Estimates, from a fitted model

Columns: ML-estimated formation energy [eV/atom]; ML-estimated nanoindentation hardness [gigapascals]
BeSe2, -0.56 4.02
ZnCo, -0.11 2.79
SiMn6O8, -2.27 6.2
Mn₃C₂, -0.11 16.4
Sr₄HfSiCl₆O₅, -3.13 2.58
Ta₀.₈Ba₀.₂P₀.₉₅, -0.95 9.6
Cu₂SnO₄, -1.25 6.7
Ir3Pb, 0.12 4.50
FeH2, 0.00 4.17
Ti2In3MnCu8, -0.12 3.89
Ag1.65Zn0.35O, -0.47 1.92
Ti3Mn2Ag6Se5O26, -1.39 3.33
La₂Ag, -0.18 1.16
Y2H, -0.46 2.00
PF₃, -2.43 1.02
IrCdO₃, -1.07 8.4